Surrogate-model predictions for materials that may not exist (not calculations):

According to ML-r2SCAN+rVV10, a P6₃/mmc Mg(0001)/C2/c Ta₂O₅(100) junction (remark: this method failed a lab check) has a work of interfacial separation of 0.96 J m-2.
At the ML-r2SCAN+rVV10 level, a P-3m1 ZrSe₂(0001)/F-43m ZnSe(100) junction (remark: this method failed a lab check) shows a work of interfacial separation of 0.32 J m-2.